Machine-learning estimates, not calculations

Fm-3m Rh2P(100) on Pm-3m MgAg(100)
functional: estimated r2SCAN+rVV10
work of interfacial separation: 3.51 J m⁻²

P63/mmc Co(10-11) on R-3m Sb(01-15)
functional: estimated r2SCAN+rVV10
work of interfacial separation: 2.09 J m⁻²

V2C (111)/ZrC (100) interface
functional: estimated r2SCAN+rVV10
work of interfacial separation: 3.18 J m⁻²

Ta4N5 (001)/NiMnSb (100) interface
functional: estimated r2SCAN+rVV10
work of interfacial separation: 2.51 J m⁻²